Task: estimate the ML-r2SCAN+rVV10 result for rhombohedral Au22H14BrN3 in R-3m.
Answer: enthalpy of formation 0.09 eV per atom

Q: What does ML-r2SCAN+rVV10 give for Ag2Rh4Ir6Sb8Te7P9 in P3?
A: The G is 80 GPa.

Task: estimate the ML model of a dielectric-dependent hybrid with spin–orbit coupling result for the KTaO3–BiGaO3 heterointerface on a (001) LSAT substrate (remark: this method failed a lab check).
Answer: VBM of KTaO3 relative to BiGaO3 -1.11 eV

Task: estimate the ML-r2SCAN+rVV10 result for rhombohedral Ba3V2O8(0001) on a cubic LaN(100) substrate (remark: this method failed a lab check).
Answer: interfacial work of separation 0.60 J/m²

Q: What does ML-r²SCAN give for ZrRu/ZnS(110)?
A: The interfacial energy σ is 0.36 J/m².

Q: What does ML-r2SCAN+rVV10 with HSE06 band edges give for ML HfS2 in contact with RuAl(110) (remark: this method failed a lab check)?
A: The Schottky barrier Φ_n is 0.46 eV.

Task: estimate the ML-r²SCAN result for orthorhombic BiSc4P2 in Cmcm.
Answer: B_0 85 GPa

Task: estimate the ML-r2SCAN+rVV10 result for ScHBr2 (2L) (remark: this method failed a lab check).
Answer: work of adhesion 0.198 J/m²

Task: estimate the ML-HSE06 result for orthorhombic Ag2MgSiO4 in Pna2_1.
Answer: predicted E_g 2.43 eV

Task: estimate the ML-r²SCAN result for YPb2/4H-SiC(0001).
Answer: interfacial energy σ 1.38 J/m²

Task: estimate the ML-HSE06 with spin–orbit coupling result for the GaP1−xSbx (x = 0.5)–Al0.4375Ga0.5625As0.625Sb0.375 heterointerface on a (001) InP substrate (remark: this method failed a lab check).
Answer: CBM of Al0.4375Ga0.5625As0.625Sb0.375 relative to GaP0.5Sb0.5 0.07 eV

Task: estimate the ML-r2SCAN+rVV10 result for the Pd(001)/TaC(001) interface (remark: this method failed a lab check).
Answer: interfacial work of separation 3.41 J/m²